Learned estimates of DFT results:

We ran ML-r²SCAN+U shifted to the HSE06 gap on ZnMnO(PO4) in C2/c and found that its V-number is 20.6. When ZnMg$_3$Te$_3$O in No. 194 is calculated with ML-r²SCAN shifted to the HSE06 gap, the V-number is 9.1. When BeSrRb$_2$H$_6$ in No. 143 is calculated with ML-r²SCAN shifted to the HSE06 gap, the V-number is 25.1. We ran ML-r²SCAN shifted to the HSE06 gap on Tl$_2$SbF$_7$ in No. 2 and found that its V-number is 36.3. When AlCuTeS in No. 24 is calculated with ML-r²SCAN shifted to the HSE06 gap, the V-number is 10.6. When AgCoInF6 in P-31c is calculated with ML-r²SCAN+U shifted to the HSE06 gap, the V-number is 46.1. We ran ML-r²SCAN shifted to the HSE06 gap on LuBaO$_2$F in No. 11 and found that its V-number is 47.2. When C$_{14}$H$_{15}$N$_3$O$_3$ in No. 2 is calculated with ML-r²SCAN+rVV10 shifted to the HSE06 gap, the V-number is 13.4. We ran ML-r²SCAN+U shifted to the HSE06 gap on BiMn2O2(AsO4) in Pnma and found that its V-number is 25.4. When Mn$_2$CaGeO$_6$ in No. 47 is calculated with ML-r²SCAN+U shifted to the HSE06 gap, the V-number is 10.8. We ran ML-r²SCAN shifted to the HSE06 gap on LuRb$_3$F$_6$ in No. 12 and found that its V-number is 105. We ran ML-r²SCAN+rVV10 shifted to the HSE06 gap on TcZnO$_3$F$_3$ in No. 4 and found that its V-number is 17.6. We ran ML-r²SCAN shifted to the HSE06 gap on VK$_2$SbO$_6$ in No. 225 and found that its V-number is 8.2. When KF in Fm-3m is calculated with ML-r²SCAN+rVV10 shifted to the HSE06 gap, the V-number is 95. When HgCl$_2$ in No. 64 is calculated with ML-r²SCAN shifted to the HSE06 gap, the V-number is 23.2. We ran ML-r²SCAN shifted to the HSE06 gap on RbSnF5 in Imma and found that its V-number is 86. When VTl$_3$O$_5$ in No. 129 is calculated with ML-r²SCAN+U shifted to the HSE06 gap, the V-number is 11.6. When C$_6$H$_4$P$_6$ in No. 14 is calculated with ML-r²SCAN+rVV10 shifted to the HSE06 gap, the V-number is 11.9. We ran ML-r²SCAN+U shifted to the HSE06 gap on VMgF$_6$ in No. 2 and found that its V-number is 36.5. We ran ML-r²SCAN+rVV10 shifted to the HSE06 gap on C$_{14}$H$_{15}$Pb$_3$O$_3$ in No. 2 and found that its V-number is 17.3. We ran ML-r²SCAN+rVV10 shifted to the HSE06 gap on LuCl$_3$ in No. 148 and found that its V-number is 41.1. When MgLi$_2$As$_2$O$_7$ in No. 141 is calculated with ML-r²SCAN+U shifted to the HSE06 gap, the V-number is 53.8. When Pb2As2O7 in C2/m is calculated with ML-r²SCAN+U shifted to the HSE06 gap, the V-number is 25.3. We ran ML-r²SCAN shifted to the HSE06 gap on YbB$_2$H$_8$ in No. 70 and found that its V-number is 11.3.